At the ML-r2SCAN+rVV10 level, R-3m RbLuS2(10-11) with a Cmc21 BaZnF4(010) overlayer, fit 2 shows a closest atomic contact across the interface of 2.33 Å.

At the ML-r2SCAN+rVV10 level, P-6m2 WC(10-11) on R-3c LaAlO3(0001) shows a closest atomic contact across the interface of 2.00 Å.

According to ML-r2SCAN+rVV10, Cmcm NiB(010) with a Pnnm CaCl2(110) overlayer has a closest atomic contact across the interface of 2.41 Å.

At the ML-r2SCAN+rVV10 level, Pnma BaCO3(101) with a R-3 MgTiO3(01-12) overlayer shows a closest atomic contact across the interface of 2.05 Å.

According to ML-r2SCAN+rVV10, P63/mmc MoSe2(0001) with a P-1 HfZrO4(001) [baddeleyite (001)] overlayer has a closest atomic contact across the interface of 2.96 Å.

According to ML-r2SCAN+rVV10, I-43m Li3NbO4(100) with a F-43m InP(110) overlayer has a closest atomic contact across the interface of 2.24 Å.

At the ML-r2SCAN+rVV10 level, Pnma SrZrO3(010) on Fm-3m Fe3Al(110) shows a closest atomic contact across the interface of 1.90 Å.

At the ML-r2SCAN+rVV10 level, Fm-3m NaCl(110) on Fm-3m Mg2Si(111) shows a closest atomic contact across the interface of 2.56 Å.